Estimates for ideal, clean interfaces

Task: estimate the ML-estimated r2SCAN+rVV10 result for Pa-3 PdAs2(110) on R-3m PtTe(0001).
Answer: ideal work of separation (W_sep) 0.7 J/m2

Task: estimate the ML-estimated r2SCAN+rVV10 result for P42/mnm IrO2(110) on Fm-3m YSb(100).
Answer: ideal work of separation (W_sep) 2.5 J/m2

Task: estimate the ML-estimated r2SCAN+rVV10 result for tetragonal Gd2BiO2(101) on a tetragonal CaWO4(001) substrate (remark: this method failed a lab check: work of separation).
Answer: ideal work of separation (W_sep) 1 J/m2

Task: estimate the ML-estimated r2SCAN+rVV10 result for trigonal Ta2N(10-10) on an orthorhombic Pd3B(001) substrate.
Answer: ideal work of separation (W_sep) 3.7 J/m2

Q: What does ML-estimated r2SCAN+rVV10 give for hexagonal Zr5Si3(10-10) on a tetragonal CaHCl(001) substrate (remark: this method failed a lab check: work of separation)?
A: The ideal work of separation (W_sep) is 0.7 J/m2.

Task: estimate the ML-estimated r2SCAN+rVV10 result for orthorhombic Pd3B(010) on a cubic LaZn(110) substrate.
Answer: ideal work of separation (W_sep) 3.1 J/m2

Task: estimate the ML-estimated r2SCAN+rVV10 result for cubic HfB12(111) on a hexagonal MgTe(10-10) substrate (remark: this method failed a lab check: work of separation).
Answer: ideal work of separation (W_sep) 1 J/m2

Task: estimate the ML-estimated r2SCAN+rVV10 result for cubic TiRe(110) on a cubic LaPt2(100) substrate.
Answer: ideal work of separation (W_sep) 3.7 J/m2

Task: estimate the ML-estimated r2SCAN+rVV10 result for orthorhombic Zr2Se(100) on a cubic ZrO2(110) substrate (remark: this method failed a lab check: work of separation).
Answer: ideal work of separation (W_sep) 1.5 J/m2

Q: What does ML-estimated r2SCAN+rVV10 give for cubic LaNi2(100) on a cubic AlAs(100) substrate (remark: this method failed a lab check: work of separation)?
A: The ideal work of separation (W_sep) is 2.5 J/m2.

Task: estimate the ML-estimated r2SCAN+rVV10 result for hexagonal Zn(0001) on a hexagonal Al5C3N(0001) substrate (remark: this method failed a lab check: work of separation).
Answer: ideal work of separation (W_sep) 0.9 J/m2

Q: What does ML-estimated r2SCAN+rVV10 give for Fd-3m LiGa(111) on Fm-3m ThN(111)?
A: The ideal work of separation (W_sep) is 1.6 J/m2.